ML estimates for possibly hypothetical materials (not simulated directly)

ML-r²SCAN+rVV10 run on AlBe2CdCuTe5 in P1 finished: estimated band gap = 1.96 eV